Approximate values from a learned model for known or invented materials.

SrN2 (space group C2/c) by ML-DFT-r2SCAN -> plasma energy 2.19 eV
α-Ti3AlC2(0001)/orthorhombic platinum tetrafluoride (100) by ML-r²SCAN+rVV10 (remark: this method failed a lab check) -> separation work 6.71 J/m²
Hf3Au4Sn4 (space group Cm), Hf migration by the vacancy mechanism, charge: -2, path: the easiest by ML-r²SCAN+rVV10 on a learned potential's paths -> migration energy 2.20 eV
Ta(110) on TiO2-ended BaTiO3(001) (cubic perovskite structure) by ML-r²SCAN+rVV10 (remark: this method failed a lab check) -> ideal work of separation (W_sep) 3.24 J/m²
BL NiCl3 (SG #151) by ML-r²SCAN+rVV10 (remark: this method failed a lab check) -> interfacial work of separation 0.229 J/m²
BaSSe (space group Cc) by ML-r²SCAN+rVV10 -> m_h 1.35 m0
ZnZr4(TaO4)6 (space group R-3), at 300 kelvin by ML-DFT-r2SCAN -> κ_L (isotopically pure) 3.05 W/(m·K)
HfCr2GeH3 (space group R3m) by ML-DFT-PBEsol -> rigidity modulus 86 GPa
FeC2H3PdO3·H2O (space group Pmn21) by ML-r²SCAN+rVV10 (remark: without LO-TO splitting) -> ω_max(Γ) 3522 cm⁻¹
amorphous Hf53Si31B16 oxide by ML-DFT-r2SCAN (remark: a learned potential made the glass) -> total dielectric constant (electronic + ionic) 10.3
Pb3Ni on an a-Al2O3 substrate, with 2 O/nm² at the interface by ML-DFT-r2SCAN (remark: a learned potential made the glass; this method failed a lab check) -> effective work function 4.51 eV
YTaO4 (space group C2/c), O migration by the vacancy mechanism, charge: -2, path: the easiest by ML-HSE06 on a learned potential's paths -> migration energy 0.73 eV
SmInO4 (space group C2/c) by ML-DFT-r2SCAN -> ε_∞ 4.31
Sr2Ti3Ga (space group Cm) by ML-DFT-r2SCAN -> bulk modulus B_0 39.5 GPa
ZnO-In2O3-SiO2-SnO2 glass (molar ratio 48.1:23.5:22.2:6.2) by ML-DFT-r2SCAN (remark: a learned potential made the glass) -> total dielectric constant (electronic + ionic) 12.6
monolayer GeS on Al(110) by ML-r²SCAN+rVV10 -> work per unit area to rigidly separate the interface 1.12 J/m²
P42/mnm SnO2(100) on Pmn21 AgCu2PS4(110) by ML-r²SCAN+rVV10 with HSE06 band edges -> VBM of SnO2 relative to AgCu2PS4 -2.67 eV
CuZr on an a-Al2O3 substrate by ML-DFT-r2SCAN (remark: a learned potential made the glass) -> unrelaxed W_ad 2.91 J/m²
Ga0.79La0.18Ti0.03O0.76N0.51 glass by an ML model of a learned potential -> density 4.90 g/cm^3
MgCdGe2As4 (space group I-4), Ti(Ge) defect by ML-DFT-HSE06 (remark: further charges may be stable) -> E(+/0) - E_VBM 0.01 eV
Pr2Nd3Hf4Mg6Te5 (space group I4/mmm) by ML-DFT-r2SCAN -> bulk resistivity at room temperature 43.4 μΩ cm
(110)-oriented NaPr2NiPb2 surface (space group Pnma) by ML-DFT-r2SCAN -> surface energy σ 0.72 J/m²
Li2GeIrO6 (space group P2/c), Li and Ir on each other's sites, charge: 0 by ML-DFT-r2SCAN -> defect formation energy E_form of a closely spaced antisite pair 2.73 eV
CdC20Rh2F28 (space group P-1) by ML-r²SCAN+rVV10 -> rigidity modulus 6.0 GPa